Estimated by a model fitted to DFT

At the ML-predicted r2SCAN+rVV10 level, Sc2C (0001) [P-3m1] grown on SiS2 (100) [Ibam] (remark: this method failed a lab check: work of separation) shows a W_sep of 1.4 J m⁻².
At the ML-predicted r2SCAN+rVV10 level, AuZn (111) [Pm-3m] grown on Ag4SiO4 (101) [P4_2/n] (remark: this method failed a lab check: work of separation) shows a W_sep of 2.1 J m⁻².